Machine-learning estimates, not calculations

Calculations on Fm-3m Au(111) on P63/mmc Co(10-10) with ML-predicted r2SCAN+rVV10 yield a work of separation W$_{sep}$ of 3.1 J m-2.